# Values estimated by a neural network for materials that may not exist (not first-principles results)

- Mg5BaAs4 (space group #164), Cr_Mg: ML-HSE06 (remark: further charges may be stable) E(+1/0) - E_VBM 0.27 eV
- cubic Dy2O3, Zn_Dy: ML-r²SCAN with HSE06 band edges (remark: further charges may be stable; 4f levels left out) E(+1/0) - E_VBM 0.90 eV